# ML estimates for possibly hypothetical materials (not simulated directly)

* barium metaniobate (001)/ferroelectric orthorhombic hafnium oxide (100): ML-r²SCAN+rVV10 with HSE06 band edges valence band step from HfO$_{2}$ to BaNb$_{2}$O$_{6}$ 0.00 eV
* amorphous Mg53As47 oxynitride with 33% N: ML-r2SCAN (remark: a learned potential made the glass) E$_{form}$ -1.87 eV per atom
* BCoO3 (P1): ML-HSE06 predicted band-gap energy 2.79 eV
* K$_{3}$Rb$_{3}$MgGa$_{4}$F$_{22}$ (C2): ML-HSE06 predicted band-gap energy 4.67 eV
* scandium(10-10)/ML α-In$_{2}$Se$_{3}$ (tetrahedral indium down) junction: ML-r²SCAN+rVV10 W$_{ad}$ (unrelaxed) 6.47 J/m^2
* largely disordered WY/hafnium oxide gate stack, interfacial oxygen 4.5 nm⁻²: ML-r2SCAN (remark: a learned potential made the glass) W$_{sep}$ (unrelaxed) 3.81 J/m^2
* RbMgPO$_{4}$·H$_{2}$O (Pmn2$_{1}$), (010) surface plane, from the bulk band edges: ML-r2SCAN valence band maximum below the vacuum level 5.15 eV
* Y4TeSe4 (I4/m): ML-r2SCAN compression modulus 59 GPa
* amorphous SiO2/HfO2 with an oxide layer of 50% Nd and 50% P: ML-r2SCAN (remark: a learned potential made the glass; this method failed a lab check; the HfO2 is largely crystalline) ΔV$_{T}$ -0.439 V
* Ba$_{7}$Ca$_{14}$La$_{2}$Zn$_{14}$Ir (Cmmm): ML-r2SCAN predicted band-gap energy 0.00 eV
* junction between aluminum antimonide and CdS$_{1-x}$Se$_{x}$ (x = 0.5625) on InP(001): ML-HSE06+SOC (remark: this method failed a lab check) valence band step from CdS$_{0.4375}$Se$_{0.5625}$ to AlSb 1.52 eV
* Sc$_{5}$Ta$_{4}$C$_{10}$ (C2/m): ML-r2SCAN compression modulus 222 GPa